Estimated by a model fitted to DFT

- Pt(111) (Fm-3m) deposited on LaP(100) (Fm-3m): ML-predicted r2SCAN+rVV10 (remark: this method failed a lab check: work of separation) work of separation W_sep 2.65 J/m²
- Nb3Ge(110) (Pm-3n) deposited on VFeSb(110) (F-43m): ML-predicted r2SCAN+rVV10 (remark: this method failed a lab check: work of separation) work of separation W_sep 3.82 J/m²
- Cs2SnCl6(111) (Fm-3m) deposited on CaMg2Bi2(0001) (P-3m1): ML-predicted r2SCAN+rVV10 work of separation W_sep 0.51 J/m²
- BaSnF6(10-10) (R-3) deposited on HfZrO4(001) (P-1) [baddeleyite (001)]: ML-predicted r2SCAN+rVV10 work of separation W_sep 1.41 J/m²
- I4/mcm Hf2Si(001) on I41/amd Mg2NF(001): ML-predicted r2SCAN+rVV10 (remark: this method failed a lab check: work of separation) work of separation W_sep 2.05 J/m²
- Hf(10-10) (P63/mmc) deposited on CaWO4(112) (I41/a): ML-predicted r2SCAN+rVV10 (remark: this method failed a lab check: work of separation) work of separation W_sep 2.39 J/m²
- Ti6O(10-10) (P-31c) deposited on TaB(010) (Cmcm): ML-predicted r2SCAN+rVV10 work of separation W_sep 4.89 J/m²
- TaTe2(20-1) (C2/m) deposited on InSb(110) (F-43m): ML-predicted r2SCAN+rVV10 (remark: this method failed a lab check: work of separation) work of separation W_sep 0.29 J/m²